strontium nickel nitride Sr2NiN2 (I4/mmm, tetragonal), (101) facet, from the bulk band edges; ML-DFT-HSE06; ionization energy 2.62 eV
Ca8Mg7ZnCu8Pd8 (Pnma, orthorhombic); ML-DFT-r2SCAN; plasma frequency 3.42 eV
lanthanum magnesium cadmium phosphide LaMg2CdP3 (P63/mmc, hexagonal); ML-DFT-r2SCAN; electronic permittivity 8.9
CdSnAs2 (P-4m2); ML-r2SCAN+rVV10; shear modulus 24.3 GPa